BiSrO₃ (R3) / ML-r²SCAN / ionic dielectric constant: 15.0
Ni₄TiSb₂O₁₁ (Cm) / ML-PBEsol+U / ionic dielectric constant: 7.3
SnCa₈SrSe₁₀ (R3̄m) / ML-r2SCAN and r2SCAN+rVV10 / ionic dielectric constant: 10.1
K₂B₂S₇ (C2/c) / ML-r²SCAN / ionic dielectric constant: 2.22
ZnBiB₃O₇ (Aem2) / ML-r2SCAN+U and HSE06 / ionic dielectric constant: 10.0
LaPS3 (Pna21) / ML-r²SCAN / ionic dielectric constant: 8.1
CsGaF4 (Pnma) / ML-r²SCAN / ionic dielectric constant: 4.9
CsSb2F7 (C2/c) / ML-r²SCAN / ionic dielectric constant: 6.6
Fe₄NaRbTe₃Se₃ (P1̄) / ML-r2SCAN+rVV10 and HSE06 / ionic dielectric constant: 3.61
Sr₆GeO₈ (Fm3̄m) / ML-r²SCAN / ionic dielectric constant: 10.7
AlSiTe (P3̄m1) / ML-r2SCAN and r2SCAN+rVV10 / ionic dielectric constant: 1.05
Ba₈La₃BiTe₆Ru₄O₁₈ (P1̄) / ML-r²SCAN / ionic dielectric constant: 20.9
CuZnP2O7 (P-1) / ML-r2SCAN and HSE06 / ionic dielectric constant: 4.8
CuTiF₆ (copper(II) hexafluorotitanate) (R3̄) / ML-r²SCAN / ionic dielectric constant: 5.5
Fe₃CaO₄ (Ama2) / ML-PBEsol+U / ionic dielectric constant: 10.1
SnCsAs (P6₃mc) / ML-r2SCAN and r2SCAN+rVV10 / ionic dielectric constant: 2.50
Pb₄Hf₄LiNa₃S₁₂ (Cmcm) / ML-r²SCAN / ionic dielectric constant: 28.9
Nb₃Zr₆YN₁₄ (Pmm2) / ML-r²SCAN / ionic dielectric constant: 75
Hg₃Mn₃SrS₈ (P1) / ML-r2SCAN+U and HSE06 / ionic dielectric constant: 8.5
Si4H5CuO2 (C2/c) / ML-r2SCAN and r2SCAN+rVV10 / ionic dielectric constant: 1.09
NbSr₂N₃ (C2/c) / ML-r²SCAN / ionic dielectric constant: 9.5
Lu2GeS4 (Fd-3m) / ML-r2SCAN and HSE06 / ionic dielectric constant: 11.8
VKCs₂F₆ (C2/m) / ML-r2SCAN+U and HSE06 / ionic dielectric constant: 4.7
ZrTl₂Se₃ (P2₁/m) / ML-r2SCAN and r2SCAN+rVV10 / ionic dielectric constant: 19.7
Al₂HgSe₄ (I4̄) / ML-r²SCAN / ionic dielectric constant: 4.57
FeLa₃AsS₇ (P6₃) / ML-r2SCAN and HSE06 / ionic dielectric constant: 10.0
Be₃DyCsGe₂S₉ (P1̄) / ML-r2SCAN and r2SCAN+rVV10 / ionic dielectric constant: 4.22
La₂Ac₂Se₃O₄ (P6̄m2) / ML-r²SCAN / ionic dielectric constant: 11.9
RaGeTeO₆ (P6̄c2) / ML-r²SCAN / ionic dielectric constant: 6.0
SrMo₄O₁₆As₂ (I4̄2m) / ML-r2SCAN+U / ionic dielectric constant: 6.1
SrPtIrI6 (P312) / ML-r2SCAN and HSE06 / ionic dielectric constant: 2.13
Hf₇Ba₂O₁₆ (R3̄) / ML-r²SCAN / ionic dielectric constant: 15.5